Formula & Space group & Method & Result \\
\hline
IrGa$_5$ & I4/mcm, no. 140 & ML-r²SCAN & average interband ε₂ between 800 and 2500 nm 25 \\
RbU(AsO$_4$)$_2$ & P$\bar{3}$m1, no. 164 & ML-r2SCAN+U shifted to the HSE06 gap & n$_o$(589 nm) 1.7 \\
Y5Hf & Cmmm & ML-r²SCAN & estimated band gap with SOC 0.0 eV \\
CoAl3O6 & Ia-3 & ML-r2SCAN shifted to the HSE06 gap & absorption threshold for vertical transitions at α = 10 μm⁻¹ 4.6 eV \\